Rough figures, taken from calculations and perturbed at random

| compound | symmetry | system | theory | remark | result |
|---|---|---|---|---|---|
| alpha-quartz SiO2 | P3221 | F on O's site next to F on O's site | approximate HSE06 | - | binding energy (isolated defects minus complex) for E$_F$ at the VBM -0.62 eV |
| wurtzite GaN | P63mc | Cd on Ga's site next to Li on Ga's site | approximate HSE06 | the host may rearrange around Cd_Ga–Li_Ga(+1) | binding energy (isolated defects minus complex) for E$_F$ at the VBM 0.97 eV |
| monoclinic Ga$_2$O$_3$ | - | Ga vacancy defect complexed with an interstitial H atom | approximate HSE06 | v_Ga–H_i can rearrange into a lower defect; v_Ga can rearrange into a lower defect | binding energy (isolated defects minus complex) for Vac$_{\mathrm{Ga}}^{-3}$ + H$_{\mathrm{i}}^{+1}$ → (Vac$_{\mathrm{Ga}}$–H$_{\mathrm{i}}$)$^{-2}$ 2.48 eV |
| monoclinic HfO$_2$ | - | Lu substituting for Hf complexed with Zr substituting for Hf | approximate HSE06 | - | binding energy (isolated defects minus complex) for E$_F$ at midgap -0.12 eV |
| 2H-MoS$_2$ | - | Mo vacancy defect complexed with a Mo vacancy defect | approximate HSE06 | v_Mo–v_Mo(-3) may not be converged; v_Mo–v_Mo can rearrange into a lower defect | binding energy (isolated defects minus complex) for Vac$_{\mathrm{Mo}}^{-2}$ + Vac$_{\mathrm{Mo}}^{-1}$ → (Vac$_{\mathrm{Mo}}$–Vac$_{\mathrm{Mo}}$)$^{-3}$ 2.39 eV |